Neural-network predictions for real and hypothetical materials.

[ML-r2SCAN+rVV10] lead selenide (100) [Fm-3m]/strontium orthovanadate (0001) [R-3m] junction (remark: this method failed a lab check): work of separation (WoS) = 0.5 J/m2
[ML-r2SCAN+rVV10] R-3m YOF(01-12) on I-4 Cu2ZnSnS4(100) (remark: this method failed a lab check): work of separation (WoS) = 0.4 J/m2